Machine-learning estimates, not calculations

Crystal & Space group & System & Functional & Remark & Result \\
\hline
sinoite (Si2N2O) & - & Ba at a Si site next to an extra, interstitial Co atom & surrogate HSE06 & shallow levels aren't counted & thermodynamic charge transition level (+2/+1) from the valence band 0.53 eV \\
diamond cubic Si & - & Na_i interstitial beside an extra, interstitial C atom & estimated HSE06 & shallow levels aren't counted & 0/-1 level, VBM-referenced 1.09 eV \\
bulk 2H-MoS2 & - & Sn at a Mo site paired with Te at a S site & surrogate HSE06 & shallow levels aren't counted & transition level for 0/-1 relative to the VBM 0.25 eV \\
zinc-blende ZnS & - & first-neighbour pair formed by a single C atom replacing Zn and the Ni interstitial & ML-predicted HSE06 & shallow levels aren't counted & thermodynamic +2/0 level above the valence band 1.43 eV \\
wurtzite BeO & - & Zn on Be's site next to interstitial Cr & ML-HSE06 & shallow levels aren't counted & thermodynamic charge transition level (+3/+2) from the valence band 1.68 eV \\
monoclinic Ga2O3 & - & vacant Ga site in the first coordination shell of the K_i defect & ML-HSE06 & shallow levels aren't counted & +1/0 thermodynamic level (from VBM) 1.2 eV \\
2H-WS2 & P63/mmc & nearest-neighbor pair of a Ni interstitial and N on the S site & ML-predicted HSE06 & shallow levels aren't counted & ε(+1/0) referenced to the valence band edge 0.06 eV \\
zinc-blende InP & F-43m & Se on P's site next to interstitial Fe & estimated HSE06 & shallow levels aren't counted & transition level for +2/+1 relative to the VBM 0.57 eV \\
InGaZnO4 & P2/m & substitutional tungsten on the gallium sublattice beside substitutional iron on the indium sublattice, an ordered alloy & ML-estimated HSE06 & shallow levels aren't counted & transition level above valence band (+1/0) 2.75 eV \\
bixbyite Sc2O3 & - & nearest-neighbour configuration of interstitial Cu and a single Y atom replacing Sc & estimated HSE06 & shallow levels aren't counted & transition level above valence band (+1/-1) 4.9 eV \\
zinc-blende SiGe & - & Cu at an interstitial site paired with P at a site normally held by Si at nearest-neighbour distance, an ordered alloy & surrogate HSE06 & shallow levels aren't counted & ε(+2/0) referenced to the valence band edge 0.56 eV \\
bixbyite In2O3 & Ia-3 & Te on the O sublattice immediately neighbouring substitutional Si on the In site & ML-estimated HSE06 & shallow levels aren't counted & (+3/+1) level measured from the valence band maximum 1.18 eV \\
monoclinic HfO2 & P21/c & 1NN complex of one Sn atom in place of a host Hf atom with the N interstitial & ML-HSE06 & shallow levels aren't counted & (+3/+2) level measured from the valence band maximum 1.19 eV \\
HfZrO4 & Pc & 1NN complex of an interstitial Mn atom with Li on the Hf sublattice, an ordered alloy & estimated HSE06 & shallow levels aren't counted & transition level above valence band (+1/0) 2.38 eV \\
zinc-blende GaAs & - & Ti_Ga-H_i pair & surrogate HSE06 & shallow levels aren't counted & position of the +1/0 level above the VBM 0.39 eV \\
α-Al2O3 & - & As on the O site paired with Se substituting for O & ML-HSE06 & shallow levels aren't counted & +2/+1 ionization level above the VBM 2.15 eV \\
monoclinic ZrO2 & - & chlorine at an oxygen site next to a zinc atom occupying a zirconium site & surrogate HSE06 & shallow levels aren't counted & location of ε(+4/+3) above the valence band edge 0.34 eV \\
4H-SiC & - & Na_Si-Zn_Si pair & ML-predicted HSE06 & shallow levels aren't counted & -3/-4 thermodynamic level (from VBM) 2.37 eV \\
wurtzite GaN & - & O_N-Re_Ga complex & estimated HSE06 & shallow levels aren't counted & ε(+2/+1) above the valence band maximum 1.77 eV \\
diamond & - & complex of Pd substituting for C and Lu at a site normally held by C at nearest-neighbour separation & ML-estimated HSE06 & shallow levels aren't counted & (0/-1) level measured from the valence band maximum 3.73 eV \\
BN & F-43m & interstitial K next to interstitial vanadium (V, which isn't a vacancy) & ML-HSE06 & shallow levels aren't counted & (2+/+) double donor level above the valence band 3.54 eV \\
wurtzite ZnO & - & Si-on-O substitution next to one C atom in an interstitial position & ML-HSE06 & shallow levels aren't counted & thermodynamic charge transition level (+3/+2) from the valence band 0.23 eV \\
wurtzite AlN & - & Te on N's site next to interstitial N & ML-predicted HSE06 & shallow levels aren't counted & ε(+4/+3) above the valence band maximum 0.23 eV \\
rutile GeO2 & - & I substituting for O and an empty Ge lattice site side by side & surrogate HSE06 & shallow levels aren't counted & thermodynamic +1/0 level above the valence band 1.68 eV \\